Output of a DFT surrogate for known or invented materials.

ML-r²SCAN+rVV10 run on RbAgHfSeS2 [P21/m] finished: shear modulus μ = 20.6 GPa
ML-r²SCAN+U run on MnFe2Sb2(PO4)6 [P21] (remark: without LO-TO splitting) finished: maximum zone-center phonon frequency (no LO-TO splitting) = 1274 cm⁻¹